Learned estimates of DFT results for real and hypothetical materials (not first-principles results).

[ML-r2SCAN+rVV10] K (110) on a BeO (10−10) substrate (remark: this method failed a lab check): separation work = 0.22 J/m2
[ML-r2SCAN] CrUS4 [Pbcn], (0 2 3)-oriented surface: specific surface energy = 0.65 J/m2
[ML-r2SCAN with HSE06's shift] amorphous Ga–Al–O–N (30.2 at.% Ga, 14.9 at.% Al, 29.7 at.% O and 25.3 at.% N) (remark: a learned potential made the glass; this method failed a lab check): predicted optical band gap Eg from the Tauc plot = 3.08 eV
[ML-r2SCAN+rVV10] P63/mmc Er(0001) on Fm-3m CaF2(111), fit 2 (remark: this method failed a lab check): ideal work of separation (W_sep) = 0.79 J/m2
[ML-r2SCAN] TiRu3 [R3m]: electrical resistivity at 300 K = 40.5 μΩ·cm
[ML-r2SCAN+rVV10] I4/mmm Ba4As2O(001) on P63mc KSnAs(10-10) (remark: this method failed a lab check): ideal work of separation (W_sep) = 0.66 J/m2
[ML-r2SCAN] Mg13Zn9Si6Pd8Rh8 [Pm]: predicted energy gap = 0.00 eV
[ML-r2SCAN+rVV10] Na19H14F3 [I-4]: hole effective mass mp* = 4.8 m0
[ML-r2SCAN] Zr5AuZn4 [P4/mmm], (1 1 2)-oriented surface: work function φ = 3.96 eV
[ML-r2SCAN] CrSbO2 [P63/mmc], (10-10)-oriented surface: work function φ = 4.13 eV
[ML-r2SCAN+rVV10] RuAl (110) on a ZnF2 (110) substrate (remark: this method failed a lab check): separation work = 0.82 J/m2
[ML-r2SCAN+U] zinc arsenate [Cmce], neutral oxygen vacancy defect, O-rich: defect formation enthalpy ΔHf = 2.30 eV
[ML-r2SCAN+rVV10] amorphous B–Sr–O (31.2 at.% B, 11 at.% Sr and 57.8 at.% O) (remark: a learned potential made the glass): E_form = -2.79 eV atom⁻¹
[ML-r2SCAN] amorphous B65Mg35 oxide (remark: a learned potential made the glass): ε(0) = 5.91
[ML-r2SCAN] A15 tungsten, dilute Ta solute: enthalpy of solution from the pure element = -0.14 eV
[ML-r2SCAN] sodium orthotantalate [C2/c], neutral sodium vacancy defect, Na-rich: defect formation enthalpy ΔHf = 4.57 eV